A fitted model's guesses for known or invented materials (not first-principles results).

Crystal; Space group; Case; Functional; Remark; Result
Sn(100)/fluorite-type CaF2(110); -; -; ML-r²SCAN+rVV10 with HSE06 band edges; -; Ec − EF at the interface 4.35 eV
CaBa3Te; P63/mmc; -; ML-r²SCAN; -; ΔEf -0.75 eV/atom
ZrTiCr2Ni15; P-3; -; ML-r²SCAN; -; plasma energy 2.12 eV
LiBa2PdN4; P21/m; -; ML-r²SCAN; -; plasma energy 1.87 eV
Ni2FeS3; Cc; neutral S vacancy, S-rich; ML-r²SCAN; -; energy of formation 2.70 eV
Ba2 Ge1 Pd2; Fdd2; -; ML-r²SCAN; -; plasma energy 0.81 eV
La5 Mg1 Te4; I4/m; -; ML-r²SCAN+rVV10; -; shear modulus μ 25.8 GPa
HfO2 with a Cd3Os metal gate; -; -; ML-r²SCAN; a learned potential made the glass; unrelaxed work of separation 0.67 J m-2
Ni3B7O13Br; F-43c; (311) surface; ML-r²SCAN; -; γ_surf 1.12 J m-2
P4/mmm CuAu(001) on P63/m Ba4Ta2O9(0001); -; -; ML-r²SCAN+rVV10 with HSE06 band edges; this method failed a lab check; Ec − EF at the interface 4.33 eV
Na2Li4Ca3Ce3S12; P2/m; -; ML-r²SCAN+rVV10; without LO-TO splitting; ω_max(Γ) 377 1/cm
Co2 Gd1 La1 O6; Pmc21; -; ML-r²SCAN+U; -; bulk modulus B0 201 GPa
film of Au(111) (Fm-3m) on BeSiN2(100) (Pna21); -; -; ML-r²SCAN+rVV10 with HSE06 band edges; this method failed a lab check; Ec − EF at the interface 4.08 eV
ordered Rb0.4Li0.6Sc2Te0.4S0.6; Cmcm; -; ML-HSE; -; estimated band gap 0.00 eV
Ba4Mg3MnSiTe6; P-4m2; -; ML-r²SCAN; -; shear modulus μ 20.6 GPa
a-Mg₀.₄₉Zr₀.₄Hf₀.₁₁O₁.₅₁; -; -; ML-r²SCAN+rVV10; a learned potential made the glass; modulus of elasticity in tension 136 GPa
amorphous In58Sb37Ga5 oxide; -; -; ML-r²SCAN+rVV10; a learned potential made the glass; mass density ρm 6.51 g/cm³
Ir(001)/cubic perovskite-type KMgF3(110); -; -; ML-r²SCAN+rVV10 with HSE06 band edges; -; Ec − EF at the interface 4.10 eV
ordered Ga0.875Al0.125P; F-43m; Ni replacing Ga; an ML model of the study of a defect (r²SCAN, against HSE06's band edges, with one trapped carrier's self-interaction removed); further charges may be stable; E_f(defect) at EF = (EV + EC)/2 for the most favorable chemical potentials 1.28 eV
Ba1 Ga1 Mg2 Rh1; P4/mmm; -; ML-r²SCAN; -; estimated band gap 0.00 eV
F1 La1 Se1; P63/mmc; -; ML-r²SCAN; without LO-TO splitting; ω_max(Γ) 306 1/cm
crystalline Ta3TiN4 on amorphous ZrO2; -; -; ML-r²SCAN; "a learned potential made the glass; this method failed a lab check"; effective work function 3.97 eV
Rb6RaCl8; Fm-3m; -; ML-r²SCAN+rVV10; -; effective hole mass 7.9 mₑ
PrMg2(110) (Fd-3m)/ScF3(110) (Pm-3m) junction; -; -; ML-r²SCAN+rVV10; this method failed a lab check; interface separation energy 1.18 J m-2
In0.875Al0.125As0.1875P0.8125/InAs1−xSbx (x = 0.125) on a (001) InP substrate; -; -; ML-HSE06 with spin–orbit coupling; this method failed a lab check; conduction band lineup (InAs0.875Sb0.125 measured from In0.875Al0.125As0.1875P0.8125) -0.54 eV
Cs4 O5 W1; Cmc21; -; ML-r²SCAN; -; electronic dielectric constant 3.03
O4 Sc1 Ta1; P2/c; O vacancy diffusion, ion charge: -2, path: the easiest; ML-r²SCAN on a learned potential's paths; -; migration energy barrier 1.19 eV
Al1 In1 Ru1 Sc1; F-43m; -; ML-HSE; -; estimated band gap 0.00 eV
Al2 As4 Ba3; C2/c; Al interstitial; ML-HSE; further charges may be stable; acceptor level (0/-) above Ev 1.43 eV
glassy Bi20.1Si10.6B7.2O62.1; -; -; ML-r²SCAN with HSE06's shift; "a learned potential made the glass; this method failed a lab check"; estimated Tauc gap 3.91 eV
Cr; Im-3m; isolated V impurity; ML-r²SCAN; -; solution energy relative to the elemental solute 0.17 eV
NaHf3O7; C2; -; ML-r²SCAN+U; without LO-TO splitting; ω_max(Γ) 840 1/cm